Approximate values from a learned model for possibly hypothetical materials (not calculations):

Task: estimate the ML-r2SCAN+rVV10 result for Li3Y4AgTeSe4O3 (Pmmn).
Answer: n-type DOS effective mass 1.33 m_e

Q: What does ML-r2SCAN with HSE06 band edges give for interstitial Gd in Zn2TiO4 (P4322) (remark: further charges may be stable; 4f levels left out)?
A: The (+/0) donor level below the conduction band is 0.53 eV.

Task: estimate the ML-r2SCAN+U and HSE06 result for monoclinic Co2Rb3F7 (C2).
Answer: highest polar LO phonon frequency 470 1/cm

Q: What does ML-r²SCAN give for Ag4SnGe2S7 (Cc)?
A: The DOS-weighted average phonon frequency ω_av is 171 1/cm.

Task: estimate the ML-r²SCAN result for monoclinic Pt5NiFe6 (P2/m).
Answer: worst-axis resistivity scaling figure of merit ρ_0 × λ 12.1 ×10⁻¹⁶ Ω m²

Task: estimate the ML-r²SCAN result for Nd2Ti2Os3Ru3 (I-4m2).
Answer: Young's modulus E 130 GPa

Task: estimate the ML-r²SCAN result for tetragonal SnMg2Sc (I4/mmm).
Answer: abs. cross section per particle volume (small sphere in water, 700–1350 nm) 5.40 μm²/μm³

Task: estimate the ML-r²SCAN result for orthorhombic Al12CoCr (Amm2).
Answer: width of the hyperbolic region 0.000 eV

Task: estimate the ML-r²SCAN result for Zr5Pd4CuSn5 (Imm2).
Answer: abs. cross section per particle volume (small sphere in water, 400–700 nm) 11.1 μm²/μm³

Task: estimate the ML-r²SCAN result for tetragonal Pt4NiSr2Sb3 (P-4m2).
Answer: interband part of Im ε(ω) at a photon energy of 3 eV 8.0

Task: estimate the ML-r2SCAN+rVV10 result for monoclinic Sc2SiTe5 (P2/m).
Answer: mean atomic volume 30.4 A^3/atom

Q: What does ML-r²SCAN give for tetragonal In3ZnSc4 (P4/mmm)?
A: The abs. cross section per particle volume (small sphere in water, 700–1350 nm) is 5.11 μm²/μm³.

Task: estimate the ML-r²SCAN result for orthorhombic Ag4La4O4Se3S (Imma).
Answer: highest polar LO phonon frequency 531 1/cm

Task: estimate the ML-r²SCAN result for orthorhombic Mg2SrO3 (Immm).
Answer: Debye temp. 616 K

Task: estimate the ML-r²SCAN result for rhombohedral PtAl2Mg2Sr (R3m).
Answer: interband part of Im ε(ω) at a photon energy of 3 eV 9.9

Task: estimate the ML-r2SCAN+rVV10 result for thallium iodide (010)/trigonal silicon nitride (10-10).
Answer: interface dipole -0.88 eV